rhombohedral RbGdS2 in R-3m, at T = 300 K | ML-r2SCAN+rVV10 | heat-capacity-weighted anharmonic phonon linewidth as a percentage of frequency: 1.50
trigonal Ca2LaPt4Rh2O17 in P-31m | ML-DFT (r2SCAN) | imaginary dielectric function ε2 (interband only) at 1 eV: 4.36
orthorhombic La4Ta3PO16 in Fddd | ML-DFT (r2SCAN) | mh* (∥ c): 6.0 m_0
monoclinic Cu3GeP7 in P21/m | ML-r2SCAN + SOC | spin-splitting energy ΔE (VB): 0.00 meV
hexagonal MgTi4GaB2 in P-6m2 | ML-DFT (r2SCAN) | spectral reflectance R(λ) at 450 nm: 46.3 %
orthorhombic Gd6AgAu5 in Cmmm | ML-DFT (r2SCAN) | imaginary dielectric function ε2 (interband only) at 1.5 eV: 11.3
triclinic Na2Cu3(SeO3)4 in P-1 | ML-r2SCAN+U | Js: 0.011 T
HfZrCoCs in Amm2 | ML-DFT (r2SCAN) | Fermi-level density of states g(EF) in the presence of SOC: 0.644 per eV per atom